Surrogate-model predictions

- Chevrel-phase Mo₃Te₄(101̄1) grown on cubic trimolybdenum silicide (100): ML-predicted r2SCAN+rVV10 W_sep 2.36 J/m2
- P6/mmm TaB2(10-11) on Pnma Ca3SiO(110): ML-predicted r2SCAN+rVV10 (remark: this method failed a lab check: work of separation) W_sep 1.59 J/m2
- bcc tantalum(100) grown on L12 VRh₃(111): ML-predicted r2SCAN+rVV10 W_sep 5 J/m2
- orthorhombic BaSiN₂(010) grown on β-ZrMo₂O₈(001): ML-predicted r2SCAN+rVV10 W_sep 0.72 J/m2